formula & functional & remark & Schottky barrier height for electrons [eV] \\
\hline
ZnO(10$\bar{1}$0)/V$_{2}$C interface & ML-r2SCAN with HSE06 band edges & this method failed a lab check & -0.11 \\
ZrBi on Si(001) & ML-r2SCAN with HSE06 band edges & this method failed a lab check & 0.24 \\
Ho on ZnO(0001) & ML-r2SCAN with HSE06 band edges & this method failed a lab check; 4f levels left out & 0.11 \\
β-Ga$_{2}$O$_{3}$(100)/YZn interface & ML-r2SCAN with HSE06 band edges & this method failed a lab check & 0.03 \\
Ga$_{2}$AsP(001)/TiB interface & ML-r2SCAN with HSE06 band edges & this method failed a lab check & 0.92 \\
Ge(001)/Mo$_{3}$Si interface & ML-r2SCAN with HSE06 band edges & this method failed a lab check & 0.58 \\
Ge(110)/Ti$_{2}$Pd interface & ML-r2SCAN with HSE06 band edges & this method failed a lab check & 0.50 \\
Si(001)/TiH$_{2}$ interface, with Sb segregation & ML-r2SCAN with HSE06 band edges & this method failed a lab check & 0.23 \\